Output of a DFT surrogate for real and hypothetical materials:

monoclinic NbV2Bi3O12 [C2/c] / ML-r2SCANh / clamped-ion dielectric permittivity ε(∞): 5.26
orthorhombic YMnO3 [Pnma] / ML-HSE06 hybrid DFT / clamped-ion dielectric permittivity ε(∞): 4.94
tetragonal Sr4P2O [I4/mmm] / ML-r2SCAN and r2SCAN+rVV10 / clamped-ion dielectric permittivity ε(∞): 6.32
TlBiSe2 [R-3m] / ML-r2SCAN and r2SCAN+rVV10 / clamped-ion dielectric permittivity ε(∞): 16.8
CaMg7Cd7CuO16 [Cm] / ML-HSE06 hybrid DFT / clamped-ion dielectric permittivity ε(∞): 4.00
orthorhombic Sr(GaH4)2 [Pbcn] / ML-r2SCAN meta-GGA / clamped-ion dielectric permittivity ε(∞): 3.19
hexagonal LiCa2Zn2As3 [P6_3/mmc] / ML-r2SCAN meta-GGA / r2SCAN high-frequency relative permittivity: 9.6
orthorhombic Tl2ZnTe2 [Pmc2_1] / ML-r2SCAN meta-GGA / clamped-ion dielectric permittivity ε(∞): 11.7
monoclinic SrBeGeSiN4 [Pc] / ML-r2SCAN meta-GGA / clamped-ion dielectric permittivity ε(∞): 4.62
scotlandite (PbSO3) / ML-HSE06 hybrid DFT / clamped-ion dielectric permittivity ε(∞): 3.99
AgCdBeInTe4 [I-4] / ML-HSE06 hybrid DFT / clamped-ion dielectric permittivity ε(∞): 7.84
Lu6UO12 [R-3] / ML-r2SCAN meta-GGA / clamped-ion dielectric permittivity ε(∞): 4.26
monoclinic Cs3Y2I9 [C2/c] / ML-r2SCAN meta-GGA / r2SCAN high-frequency relative permittivity: 3.54
monoclinic Ca3CrTi2O9 [C2/m] / ML-r2SCAN+U and HSE06 / clamped-ion dielectric permittivity ε(∞): 5.44
tetragonal CsLiO [P4/nmm] / ML-HSE06 hybrid DFT / clamped-ion dielectric permittivity ε(∞): 3.38
Zn10Sb10Se14O21 [Fd-3m] / ML-r2SCAN meta-GGA / clamped-ion dielectric permittivity ε(∞): 6.30